Neural-network predictions:

With ML-r2SCAN on a learned potential's paths, we obtain for diffusion of interstitial Au in orthorhombic Au₂HfRh [Pmmn, No. 59] (path: the easiest) an activation barrier for hopping of 0.31 eV.
Calculations on Pm-3m CuAu3(100) on P213 PtAl(100) with ML-r2SCAN+rVV10 (remark: this method failed a lab check) yield a work of separation per unit area of 2.83 J/m².
With ML-r2SCAN, we obtain for hexagonal LaNi₃Pt₂ [P6/mmm, No. 191] a G-modulus of 69 GPa.
With ML-r2SCAN+rVV10, we obtain for monoclinic As₂Cu₃K [C2/m, No. 12] an estimated band gap of 0.00 eV.